ThPdBa2O6 (space group Fm-3m, No. 225); ML-hybrid DFT (HSE06); predicted band gap Eg 3.47 eV
K9RbBi3TeAu4 (space group P2/c, No. 13); ML-G0W0 with spin-orbit coupling; predicted band gap Eg 1.53 eV
NiInAs (space group Pnma, No. 62); ML-hybrid DFT (HSE06); predicted band gap Eg 0.00 eV
CaAc2O4 (space group Cmcm); ML-hybrid DFT (HSE06); predicted band gap Eg 3.90 eV
Nb4LaB3O4 (space group P-1, No. 2); ML-hybrid DFT (HSE06); predicted band gap Eg 0.00 eV
Li2GeBr4 (space group C2/m, No. 12); ML-hybrid DFT (HSE06); predicted band gap Eg 3.08 eV
CaGaTeO6 (space group P-31c); ML-hybrid DFT (HSE06); predicted band gap Eg 0.00 eV
VTiS3 (space group R-3, No. 148); ML-hybrid DFT (HSE06); predicted band gap Eg 0.85 eV
In4Se3 (space group Pnnm, No. 58); ML-hybrid DFT (HSE06); predicted band gap Eg 0.71 eV
KTlH24Pb8N6Cl24 (space group P1); ML-hybrid DFT (HSE06); predicted band gap Eg 3.82 eV
Sn4Pt8Hf7Sb4 (space group I-4m2, No. 119); ML-hybrid DFT (HSE06); predicted band gap Eg 1.18 eV
ZrGa3MgN5 (space group P-1, No. 2); ML-DD-RSH-CAM with spin-orbit coupling; predicted band gap Eg 3.33 eV
Zn2Sc2S5 (space group P-4m2, No. 115); ML-hybrid DFT (HSE06); predicted band gap Eg 1.89 eV
Ba8BePo4S2O3 (space group P1); ML-hybrid DFT (HSE06); predicted band gap Eg 2.44 eV
Mn6H10ClSi3 (space group C2/c, No. 15); ML-hybrid DFT (HSE06); predicted band gap Eg 1.24 eV
ScInO3 (space group C2/m); ML-hybrid DFT (HSE06); predicted band gap Eg 4.26 eV
CdLaNaS2O9 (space group P212121, No. 19); ML-hybrid DFT (HSE06); predicted band gap Eg 6.36 eV
CoAl4Mo (space group F-43m); ML-hybrid DFT (HSE06); predicted band gap Eg 0.00 eV
NbTaHf2Ba3O12 (space group Cmmm, No. 65); ML-hybrid DFT (HSE06); predicted band gap Eg 3.83 eV
Mn2AgTlFr2Te4 (space group P42/nnm, No. 134); ML-hybrid DFT (HSE06); predicted band gap Eg 1.77 eV
In2CoMg (space group Imm2, No. 44); ML-hybrid DFT (HSE06); predicted band gap Eg 0.00 eV
Ti4GaTe4Se4 (space group F-43m, No. 216); ML-hybrid DFT (HSE06); predicted band gap Eg 0.80 eV
ZrPtLi4O6 (space group P2, No. 3); ML-hybrid DFT (HSE06); predicted band gap Eg 4.12 eV
Ba3SnPb3Se2S5 (space group Pm); ML-GW (G0W0 from r²SCAN); predicted band gap Eg 1.71 eV